## Cu3La [P4/nmm], (001) facet
ML-DFT (r2SCAN) results
adsorption energy of CH3 by r2SCAN: 0.31 eV

## CuBe4AlS6 [C2], (10-1) facet
ML-DFT (r2SCAN) results
adsorption energy of S by r2SCAN: 0.21 eV

## Pb2IrO6 [Cmce], (001) facet
ML-DFT (r2SCAN) results
adsorption energy of O by r2SCAN: 3.30 eV

## Mg2ZrCo9 [R-3m], (10-14) facet
ML-RPBE results
adsorption energy of O by RPBE: -1.43 eV

## La3Dy3Ge6Pt11 [P3m1], (10-11) facet
ML-DFT (r2SCAN) results
adsorption energy of S by r2SCAN: -2.24 eV

## SrPd2Si2 [I4/mmm], (103) facet
ML-RPBE results
adsorption energy of CO by RPBE: -0.58 eV

## CrRe [Pm-3m], (221) facet
ML-RPBE results
adsorption energy of H by RPBE: -0.66 eV

## LuFe6Ge6 [Cmcm], (131) surface
ML-RPBE results
adsorption energy of OH by RPBE: -0.85 eV

## HfTiP2 [P-3m1], (10-12) surface
ML-RPBE results
adsorption energy of H by RPBE: -0.60 eV

## Ti4SnSe8 [P-3m1], (10-11) facet
ML-DFT (r2SCAN) results
adsorption energy of S by r2SCAN: -0.46 eV

## ScYAl2O6 [P21/m], (12-1) facet
ML-RPBE results
adsorption energy of H by RPBE: 0.86 eV

## Li3Co4Si8 [Pm-3m], (100) facet
an ML model of the study of adsorption in HSE06 (starting from r2SCAN's structures) results
adsorption energy of CO by HSE06: -1.70 eV

## Sn5Ge4 [R-3m], (0001) facet
ML-DFT (r2SCAN) results
adsorption energy of F by r2SCAN: -0.74 eV

## Ti2W [Fd-3m], (110) surface
ML-DFT (r2SCAN) results
adsorption energy of H2O by r2SCAN: -1.08 eV

## Er4V10Ni3Rh3 [Ibam], (101) facet
ML-DFT (r2SCAN) results
adsorption energy of H by r2SCAN: -1.11 eV

## SrHf7Cd2Au32 [Pmma], (100) facet
ML-RPBE results
adsorption energy of H by RPBE: -0.04 eV